Learned estimates of DFT results for real and hypothetical materials (not first-principles results).

With ML-HSE06, we obtain for a-Ta–Si–Al–O (17 at.% Ta, 8.8 at.% Si, 5.7 at.% Al and 68.6 at.% O) (remark: a learned potential made the glass) a predicted energy gap including band tails of 4.83 eV.
Calculations on amorphous Si82Al11Ti7 oxide with ML-r2SCAN (remark: a learned potential made the glass) yield a predicted energy gap including band tails of 3.57 eV.
Calculations on amorphous As22Sb7Se71 with ML-r2SCAN+D3 (remark: a learned potential made the glass) yield a predicted band gap Eg excluding band-tail states of 1.48 eV.
Calculations on a-Al–Si–La–Y–O (15.8 at.% Al, 11.7 at.% Si, 6.8 at.% La, 3.4 at.% Y and 62.3 at.% O) with ML-r2SCAN (remark: a learned potential made the glass) yield a predicted energy gap including band tails of 4.37 eV.
With ML-HSE06, we obtain for a-GeAsSeS (atomic ratio Ge:As:Se:S = 25:35:16:24) (remark: a learned potential made the glass) a predicted band gap Eg excluding band-tail states of 1.99 eV.
With ML-HSE06, we obtain for amorphous Y54Ta22Ga15Sr9 oxide (remark: a learned potential made the glass) a predicted energy gap including band tails of 4.96 eV.
With ML-r2SCAN, we obtain for a-Si–Sc–O–N (28.3 at.% Si, 8.5 at.% Sc, 51.2 at.% O and 12 at.% N) (remark: a learned potential made the glass) a predicted energy gap including band tails of 3.42 eV.
Calculations on amorphous La49Al27Si24 oxide with ML-r2SCAN (remark: a learned potential made the glass) yield a predicted energy gap including band tails of 4.34 eV.
Calculations on amorphous Ge33Ga7Te35S25 with ML-HSE06 (remark: a learned potential made the glass) yield a predicted band gap Eg excluding band-tail states of 1.58 eV.
With ML-r2SCAN+D3, we obtain for a-SiTeSe (atomic ratio Si:Te:Se = 4:18:78) (remark: a learned potential made the glass) a predicted band gap Eg excluding band-tail states of 1.33 eV.
Calculations on a-Ga–Ta–Al–O–N (35 at.% Ga, 3.3 at.% Ta, 2.9 at.% Al, 46.5 at.% O and 12.4 at.% N) with ML-r2SCAN (remark: a learned potential made the glass) yield a predicted energy gap including band tails of 2.69 eV.
Calculations on a-Y–Ta–Si–O (18.6 at.% Y, 12.4 at.% Ta, 3.4 at.% Si and 65.6 at.% O) with ML-r2SCAN (remark: a learned potential made the glass) yield a predicted energy gap including band tails of 4.05 eV.
With ML-r2SCAN+D3, we obtain for amorphous Ge19As35Se37Te9 (remark: a learned potential made the glass) a predicted band gap Eg excluding band-tail states of 1.42 eV.
Calculations on amorphous Ge31Si13Sb4S39Te13 with ML-HSE06 (remark: a learned potential made the glass) yield a predicted band gap Eg excluding band-tail states of 1.97 eV.
With ML-HSE06, we obtain for a-Si–Y–O (29.6 at.% Si, 4.4 at.% Y and 65.9 at.% O) (remark: a learned potential made the glass) a predicted energy gap including band tails of 6.09 eV.
Calculations on a-SiSbTeS (atomic ratio Si:Sb:Te:S = 25:6:41:28) with ML-HSE06 (remark: a learned potential made the glass) yield a predicted band gap Eg excluding band-tail states of 2.10 eV.